SrTe2PdSe6 (Pmmn) was studied in ML-r2SCAN and r2SCAN+rVV10, where its static permittivity equals 23.
Ba5Ga4As4O21 (P-3m1) was studied in ML-r2SCAN meta-GGA, where its static permittivity equals 15.
Cs2LiErF6 (Fm-3m) was studied in ML-r2SCAN meta-GGA, where its static permittivity equals 9.
Fr2RuF6 (Fm-3m) was studied in ML-r2SCAN+U and HSE06, where its static permittivity equals 5.4.
Within ML-HSE06 hybrid DFT, Sr4Nb2O9 (C2/c) is found to have a static permittivity of 25.
Within ML-r2SCAN meta-GGA, Sc2GaF9 (P-4) is found to have a static permittivity of 7.
Within ML-r2SCAN meta-GGA, CsCa4Mg3F15 (Cmc21) is found to have a static permittivity of 8.
MgHfO2(OH)2 (P21/c) was studied in ML-r2SCAN meta-GGA, where its static permittivity equals 13.
Ca2AsVO7 (R-3) was studied in ML-r2SCAN meta-GGA, where its static permittivity equals 14.
Within ML-r2SCAN and r2SCAN+rVV10, zirconium(II) bromide (P-1) is found to have a static permittivity of 9.
CdTi2SnO6 (Amm2) was studied in ML-r2SCANh, where its static permittivity equals 21.
TaH4KMnP2O7·3H2O (Cc) was studied in ML-r2SCAN+U and HSE06, where its static permittivity equals 7.
RhSbO4 (I41md) was studied in ML-r2SCAN+U and HSE06, where its static permittivity equals 11.
SrBi2O4 (I-42d) was studied in ML-r2SCAN meta-GGA, where its static permittivity equals 22.
Within ML-r2SCAN meta-GGA, Sr2Sn3O8 (P63mc) is found to have a static permittivity of 9.
Within ML-r2SCAN+rVV10, diniobium pentoxide (C2/m) is found to have a static permittivity of 23.